Machine-learning estimates for known or invented materials.

Q: What does ML-r2SCAN with HSE06 band edges give for C on O's site in Ca2V2O7 in C2/m (remark: further charges may be stable)?
A: The (+1/0) level relative to the valence band maximum is 3.3 eV.

Q: What does ML-r2SCAN with HSE06 band edges give for the point defect V_Sb in CuSbBO5 in C2/c (remark: further charges may be stable)?
A: The (+1/0) level relative to the valence band maximum is 0.9 eV.

Task: estimate the ML-r2SCAN with HSE06 band edges result for interstitial O in Ca3SmGd2Ga3O12 in Ccc2 (remark: further charges may be stable; 4f levels left out).
Answer: (+1/0) level relative to the valence band maximum 0.9 eV

Q: What does ML-r2SCAN with HSE06 band edges give for the point defect Ni_Na in NaNiPO4 in P2_1/c (remark: further charges may be stable)?
A: The (+1/0) level relative to the valence band maximum is 3.3 eV.